Estimates for ideal, clean interfaces

SrF₂(110) [Fm3̄m] with a CaO₂(001) [I4/mmm] overlayer / ML-predicted r2SCAN+rVV10 / ideal work of separation 0.58 J/m^2
HfB₂(101̄1) [P6/mmm] with a TaNi₂(112) [I4/mmm] overlayer / ML-predicted r2SCAN+rVV10 / ideal work of separation 4.67 J/m^2
Ho(0001) [P6₃/mmc] with a Co₂B(101) [I4/mcm] overlayer / ML-predicted r2SCAN+rVV10 / ideal work of separation 4.08 J/m^2
YH₂(110) [Fm3̄m] with a NbB(001) [Cmcm] overlayer / ML-predicted r2SCAN+rVV10 / ideal work of separation 2.25 J/m^2
C2/m Ga2O3(100) on I-42d MgGeAs2(001) / ML-predicted r2SCAN+rVV10 / ideal work of separation 0.57 J/m^2
SiGe(110) [F4̄3m] with a Pr₂O₃(110) [Ia3̄] overlayer / ML-predicted r2SCAN+rVV10 / ideal work of separation 1.83 J/m^2
Ge(110) [Fd3̄m] with an InS(100) [Pnnm] overlayer / ML-predicted r2SCAN+rVV10 / ideal work of separation 1.06 J/m^2
AlN(101̄0) [P6₃mc] with a Cr₃C(011) [Pnma] overlayer / ML-predicted r2SCAN+rVV10 (remark: this method failed a lab check: work of separation) / ideal work of separation 3.34 J/m^2
Sr₄As₂O(001) [I4/mmm] with a Sr₂SnS₄(010) [Ama2] overlayer / ML-predicted r2SCAN+rVV10 / ideal work of separation 0.79 J/m^2
Be(0001) [P6₃/mmc] with a TiH₂(101) [I4/mmm] overlayer / ML-predicted r2SCAN+rVV10 / ideal work of separation 2.5 J/m^2
NdSF(001) [P4/nmm] with a TiH₂(101) [I4/mmm] overlayer / ML-predicted r2SCAN+rVV10 (remark: this method failed a lab check: work of separation) / ideal work of separation 0.98 J/m^2
GaN(110) [F4̄3m] with a SrTiO₃(110) [Pm3̄m] overlayer / ML-predicted r2SCAN+rVV10 / ideal work of separation 1.67 J/m^2